Estimates, from a fitted model

# ML-estimated band gap [eV]; ML-estimated bulk modulus K [gigapascals]; ML-estimated formation enthalpy [eV/atom]
Rb$_{0.42}$Bi$_{0.4}$Sb$_{1.6}$O$_{3}$ | 2.64, 32.0, -1.5
Rb$_{0.06}$K$_{1.94}$PdBr$_{4}$ | 1.75, 13.0, -1.4
NaMgN (space group Fm$\bar{3}$m, cubic) | 2.17, 77, -0.54
Rb2SnSi6S15 | 3.17, 23.4, -1.0
Pr$_{2}$ZnO$_{4}$ | 3.76, 129, -3.1
SrB$_{2}$Ge$_{3}$O$_{10}$ (space group P2$_{1}$/m, monoclinic) | 5.30, 98, -2.4
potassium gallium disulfide (KGaS$_{2}$) (space group C2/c, monoclinic) | 3.65, 30.1, -1.3
BaBi0.85I0.15Te3 (space group P212121) | 0.41, 28.1, -0.9